Machine-learning estimates, not calculations

## zinc-blende GaSb, defect pair of a N interstitial and Ta on the Ga site (N_i–Ta_Ga)
surrogate DFT-HSE06 results
binding energy (positive if they attract) (Ta_Ga(0) + N_i(-1) → Ta_Ga–N_i(-1)): 0.32 eV

## h-BN, defect pair of Mn on the B site and La on the B site (Mn_B–La_B)
estimated DFT-HSE06 results
remark: shallow levels aren't counted
transition level above valence band (0/-1): 3.42 eV